Task: estimate the ML-r2SCAN meta-GGA result for Co₂Hf₅La (Immm).
Answer: C_abs/V of a small sphere in water (400–700 nm) 13.6 μm²/μm³

Task: estimate the ML-r2SCAN meta-GGA result for Ta5Se4Pd (P4/mmm).
Answer: C_abs/V of a small sphere in water (400–700 nm) 16.9 μm²/μm³

Task: estimate the ML-r2SCAN meta-GGA result for Hf2Al2BiAs2 (Cc).
Answer: C_abs/V of a small sphere in water (400–700 nm) 10.6 μm²/μm³

Task: estimate the ML-r2SCAN meta-GGA result for GaGeLaNi₃ (P6/mmm).
Answer: C_abs/V of a small sphere in water (400–700 nm) 19.5 μm²/μm³